two-layer Zr2PTe2 slab / ML-r²SCAN+rVV10 (remark: this method failed a lab check) / work of adhesion 0.361 J/m2
two-layer CuB2NH2I slab / ML-r²SCAN+rVV10 (remark: this method failed a lab check) / work of adhesion 0.261 J/m2
bilayer CuF(OH) / ML-r²SCAN+rVV10 (remark: this method failed a lab check) / work of adhesion 0.862 J/m2
bilayer BiBr(SeH)2 / ML-r²SCAN+rVV10 (remark: this method failed a lab check) / work of adhesion 0.316 J/m2
bilayer FeBr3 / ML-r²SCAN+rVV10 (remark: this method failed a lab check) / work of adhesion 0.202 J/m2
two-layer SnGeTe slab / ML-r²SCAN+rVV10 (remark: this method failed a lab check) / work of adhesion 0.325 J/m2
two-layer TaMn2Te3 slab / ML-r²SCAN+rVV10 (remark: this method failed a lab check) / work of adhesion 0.333 J/m2
bilayer NbS2Se2 / ML-r²SCAN+rVV10 (remark: this method failed a lab check) / work of adhesion 0.285 J/m2
two-layer NbOsS4 slab / ML-r²SCAN+rVV10 (remark: this method failed a lab check) / work of adhesion 0.370 J/m2
bilayer ZrTiSe4 / ML-r²SCAN+rVV10 (remark: this method failed a lab check) / work of adhesion 0.310 J/m2
two-layer TiPaS4 slab / ML-r²SCAN+rVV10 (remark: this method failed a lab check) / work of adhesion 0.313 J/m2
two-layer CrPSe3 slab / ML-r²SCAN+rVV10 (remark: this method failed a lab check) / work of adhesion 0.287 J/m2